The following values are all machine-learning estimates of the named functional's results, rather than calculations or measurements. Some random noise has been added.

For an interface between Ga and Si(001) containing an extra Mn atom between lattice sites (remark: an idealized interface), the ML-estimated r2SCAN interfacial segregation energy is -1.8 eV.
Going by ML-estimated r2SCAN, the relaxed work of separation for the Mo(110)/Mo2C(101) (ζ-Fe2N structure) interface after the addition of 8.3e14 atoms/cm² of H (remark: not checked against measurements) should be 2.9 J/m2.
ML-estimated r2SCAN interface segregation energy for interstitial Nb at the interface that Si(111) forms with HfN (rock salt) (remark: an idealized interface): -0.8 eV.
ML-estimated r2SCAN+rVV10 | rhombohedral oxyfluoride-type YOF(0001) coated with NiAl(110), with an amount of Cl equivalent to 0.38 ML at the boundary (remark: this method failed a lab check: a work of adhesion's change between two substrates) | relaxed separation energy per unit area | about 0.4 J/m2
The table lists the ML-estimated HSE06 complex binding energy (sum of the two neutral formation energies minus that of the neutral pair) for the N interstitial directly beside a single C atom replacing O in anatase TiO2 as about 3.9 eV.
Modelling Te substituting for Si located at the Si(001)/PtGe boundary (remark: an idealized interface) with ML-estimated r2SCAN, one finds that the segregation energy (dopant energy at the best interface site minus that inside the semiconductor) is -1.7 eV.
Result for N on the Si sublattice at the amorphous Y0.8Al0.2O1.5/Si(001) interface (remark: an idealized interface; a learned potential made the glass), ML-estimated r2SCAN level, segregation energy (dopant energy at the best interface site minus that inside the semiconductor): -2.27 eV.
The ML-estimated HSE06 capture energy (drop in energy on adding one neutral interstitial to the neutral cluster) for interstitial Zr bound to a single SV defect in Si (Fd-3m) is 2.7 eV.
According to ML-estimated r2SCAN, the interfacial segregation energy for As occupying one Ge site at the plane of contact between ScSi and Ge(001) (remark: an idealized interface) equals -1.7 eV.
Using ML-estimated r2SCAN, we find that the best-site segregation energy for Fe at an interstitial site at the interface between amorphous La2O3 and Ge(001) (remark: an idealized interface; a learned potential made the glass) is -2.1 eV.
Checked the ML-estimated HSE06 defect-defect binding energy for the Mn_i defect in the first coordination shell of Se on the Si sublattice in SiGe, ordered as zinc blende (the real alloy is random) (remark: all defects neutral) and got about 0.6 eV.
Using ML-estimated HSE06, we find that the binding energy (neutral pair relative to its separate neutral parts, positive if bound) for the O_Si substitutional defect as a nearest neighbour of substitutional Ag on the Si site in Si is 2.44 eV.
In this work, the bulk-to-interface segregation energy for an interstitial Cl atom at the Si(111) face beneath a layer of Ru (remark: an idealized interface) at the ML-estimated r2SCAN level is -3.26 eV.
The ML-estimated HSE06 data give the pairing energy (isolated neutral defects minus neutral pair, positive if bound) for the nearest-neighbour pair of substitutional Bi on the O site and a single Au atom replacing Hf in Hf0.5Zr0.5O2 in hafnia's polar orthorhombic form, with Hf and Zr in alternate (001) planes as 4.3 eV.
